# Values estimated by a neural network for materials that may not exist

[ML-r2SCAN] Co2MoSi in P4/mmm: B0 = 262 GPa
[ML-r2SCAN] Na3Mg2Zn2Al3S10 in I-42d: r2SCAN-BTE orientationally averaged lattice thermal conductivity at 300 K in the isotopically pure limit = 2.37 W m⁻¹ K⁻¹
[ML-r2SCAN+rVV10] Ba3Hf2S7 in Cmmm: me* = 0.30 m_0
[ML-r2SCAN] Nb3Pb on ZnO(000-1): interfacial energy per unit area (γ_int) = -1.43 J/m^2